Surrogate-model predictions

bixbyite Y2O3, +5 state of interstitially diffusing P by surrogate r2SCAN → hopping barrier for long-range diffusion 2.98 eV
InGaAs2 (space group P-4m2), Y migration by the interstitial mechanism, ordered zinc-blende, charge +1 by ML-estimated r2SCAN → energy barrier for diffusion (excluding formation) 1.02 eV
Y3Al5O12 (space group Ia-3d), N hopping via vacancies, garnet, on O's site, paired with a vacancy of O, charge +3 by surrogate r2SCAN → migration barrier 1.26 eV
fcc copper (space group Fm-3m, cubic), vacancy-mediated vanadium diffusion on the copper sublattice by ML-predicted r²SCAN → migration barrier 0.78 eV
Al2O3 (space group R-3c), migration of interstitial As, corundum, charge +3 by ML-predicted HSE06 → migration barrier 2.97 eV
SiC, Ba_C-V_C pair in the +2 charge state, 4H by ML-predicted HSE06 → migration energy 4.7 eV
rutile TiO2, Mn on interstitial sites in charge state +1 by ML-predicted r2SCAN → energy barrier for diffusion (excluding formation) 0.89 eV
ZnSe, Mn on interstitial sites, q = +1, zinc-blende by estimated HSE06 → kinetic barrier to long-range diffusion 0.51 eV
AlAs, +3 state of Ga(i), zinc-blende by estimated r2SCAN → hopping barrier for long-range diffusion 1.17 eV
SiO2 (space group P3221), vanadium migration by the interstitial mechanism, α-quartz, charge +1 by estimated r²SCAN → migration barrier 0.76 eV
zinc-blende BAs, Y_B + V_B complex, q = +3 by ML-HSE06 → migration barrier 3.86 eV
TiC, vacancy-mediated Cu_C (V_C partner), rock-salt by surrogate r2SCAN → kinetic barrier to long-range diffusion 4.31 eV
WSe2, H in interstitial configuration [-1], bulk 2H by ML-predicted r2SCAN → activation energy for migration 0.87 eV
La2O3 (space group P-3m1), interstitial Se atom with charge +4, hexagonal by estimated HSE06 → diffusion barrier 1.6 eV
ZrO2, Nb atom at an interstitial site carrying total charge 0, monoclinic by ML-r2SCAN → hopping barrier for long-range diffusion 2.5 eV
Ge (space group Fd-3m), mobile interstitial W carrying total charge +2, diamond-cubic by ML-estimated HSE06 → migration barrier 1.34 eV